{"formula": "Fm-3m LiI(100) on P4mm BaTiO3(100)", "xc": "ML-r2SCAN+rVV10", "shortest nearest-neighbour distance across the interface [Å]": 2.05}
{"formula": "BaF₂(110) with a Lu₂O₃(110) overlayer, lattice match 3", "xc": "ML-r2SCAN+rVV10", "shortest nearest-neighbour distance across the interface [Å]": 2.17}